# Predictions of a model fitted to DFT for real and hypothetical materials (not simulated directly)

compound; method; remark; formation energy per atom [eV atom⁻¹]
amorphous W13Se87; ML-r2SCAN+rVV10; a learned potential made the glass; -0.14
amorphous Co57Si43 oxynitride with 21% N; ML-r2SCAN+rVV10; a learned potential made the glass; -2.00
amorphous Si-N (16 at.% N, balance Si, 2.462 g/cm3); ML-r2SCAN+rVV10; a learned potential made the glass; -0.03
amorphous Si₀.₅₁La₀.₂₇Al₀.₂₂O₁.₇₆; ML-r2SCAN+rVV10; a learned potential made the glass; -3.27